| compound | method | remark | work of separation W_sep [J m-2] |
|---|---|---|---|
| F-43m CdTe(100) on P2/c GdTaO4(001) | ML-r2SCAN+rVV10 | this method failed a lab check | 0.45 |
| TaSi2 (10-10) (P6_422) covered by LaTe (100) (Fm-3m) | ML-r2SCAN+rVV10 | this method failed a lab check | 1.99 |
| Pmc21 AlGaN2(100) [wurtzite (11-20)] on I-4 ZnAl2Se4(100) | ML-r2SCAN+rVV10 | this method failed a lab check | 0.33 |
| TiCoSb (100) (F-43m) covered by Fe3Al2Si4 (001) (Cmcm) | ML-r2SCAN+rVV10 | this method failed a lab check | 3.33 |
| R3m MoS2(0001) on Fm-3m RbI(100) | ML-r2SCAN+rVV10 | this method failed a lab check | 0.21 |
| AgScO2 (0001) (R-3m) covered by Na2Se (111) (Fm-3m) | ML-r2SCAN+rVV10 | this method failed a lab check | 1.52 |
| Na2Se (111) (Fm-3m) covered by Cu (100) (Fm-3m) | ML-r2SCAN+rVV10 | this method failed a lab check | 0.57 |
| GaN (110) (F-43m) covered by NbRu (101) (P4/mmm) | ML-r2SCAN+rVV10 | this method failed a lab check | 3.20 |
| MoSe2 (0001) (P6_3/mmc) covered by PtGe2 (101) (Pnnm) | ML-r2SCAN+rVV10 | this method failed a lab check | 0.52 |
| SrMg2As2 (0001) (P-3m1) covered by Rb2Se (110) (Fm-3m) | ML-r2SCAN+rVV10 | this method failed a lab check | 0.56 |
| ZrNi3 (10-10) (P6_3/mmc) covered by MgO2H2 (0001) (P-3m1) | ML-r2SCAN+rVV10 | this method failed a lab check | 1.20 |
| GaAs (111)B (F-43m) covered by CaTe (100) (Fm-3m) | ML-r2SCAN+rVV10 | this method failed a lab check | 0.66 |
| Si2N2O (010) (Cmc2_1) covered by HgCdO2 (010) (C2/m) | ML-r2SCAN+rVV10 | this method failed a lab check | 2.02 |
| Fm-3m Pt(100) on Immm Sr2PdO3(001) | ML-r2SCAN+rVV10 | this method failed a lab check | 1.40 |
| CdS (10-10) (P6_3mc) covered by CaTe (100) (Fm-3m) | ML-r2SCAN+rVV10 | this method failed a lab check | 0.51 |
| Fm-3m MnSe(100) on Fm-3m SrO(100) | ML-r2SCAN+rVV10 | this method failed a lab check | 0.73 |
| CdZnTe2 (100) (P-4m2) [zincblende (110)] covered by SrMg (111) (Pm-3m) | ML-r2SCAN+rVV10 | this method failed a lab check | 1.36 |
| P63/mmc Os(10-10) on Fd-3m YNi2(110) | ML-r2SCAN+rVV10 | this method failed a lab check | 4.85 |
| AgAlO2 (10-10) (P6_3/mmc) covered by Ge (110) (Fd-3m) | ML-r2SCAN+rVV10 | this method failed a lab check | 1.04 |
| RbAu (110) (Pm-3m) covered by BeO (11-20) (P6_3mc) | ML-r2SCAN+rVV10 | this method failed a lab check | 0.48 |
| Nd2O3 (0001) (P-3m1) covered by BaCO3 (001) (Pnma), lattice match 2 | ML-r2SCAN+rVV10 | this method failed a lab check | 0.60 |
| CaO2H2 (0001) (P-3m1) covered by Au (111) (Fm-3m) | ML-r2SCAN+rVV10 | this method failed a lab check | 0.45 |
| CdZnTe2 (001) (P-4m2) [zincblende (100)] covered by Sn (110) (I4_1/amd), lattice match 2 | ML-r2SCAN+rVV10 | this method failed a lab check | 0.54 |
| Zr3GeO8 (001) (I-42m) covered by CuAu (001) (P4/mmm) | ML-r2SCAN+rVV10 | this method failed a lab check | 1.50 |
| MoS2 (0001) (R3m) covered by ZrCl2 (0001) (R3m) | ML-r2SCAN+rVV10 | this method failed a lab check | 0.26 |
| MgB7 (010) (Imma) covered by LaMg2 (100) (Fd-3m) | ML-r2SCAN+rVV10 | this method failed a lab check | 2.44 |
| Pm-3m CuAu3(100) on P-3m1 HfTe2(0001) | ML-r2SCAN+rVV10 | this method failed a lab check | 0.93 |
| Pm-3m TlBr(100) on F-43m InAs(111)A | ML-r2SCAN+rVV10 | this method failed a lab check | 0.41 |
| SrTiO3 (100) (Pm-3m) covered by VH2 (111) (Fm-3m) | ML-r2SCAN+rVV10 | this method failed a lab check | 1.09 |
| R-3m Bi2Te2Se(0001) on P63/mmc TlInS2(0001) | ML-r2SCAN+rVV10 | this method failed a lab check | 0.23 |
| BiTaO4 (010) (Pnna) covered by ThO2 (111) (Fm-3m) | ML-r2SCAN+rVV10 | this method failed a lab check | 0.52 |
| ZrSiO4 (110) (I4_1/amd) covered by SrHCl (001) (P4/nmm) | ML-r2SCAN+rVV10 | this method failed a lab check | 0.35 |